## indium tin oxide In<sub>2</sub>SnO<sub>2</sub> [P6/mmm]
ML-r2SCAN+rVV10 results
formation energy from the elements: -1.12 eV atom⁻¹

## intermetallic CsPd<sub>2</sub>Sn<sub>2</sub> (001) [C2/m]
ML-DFT-PBEsol results
work function φ: 1.52 eV

## C<sub>6</sub>H<sub>12</sub>N<sub>4</sub>OS [P-1]
ML-r2SCAN+rVV10 results
average electron effective mass: 5.1 m_0

## SeSi<sub>5</sub>Zr<sub>4</sub> (010) [Cmcm]
ML-r2SCAN+rVV10 results
specific surface energy: 0.30 J/m2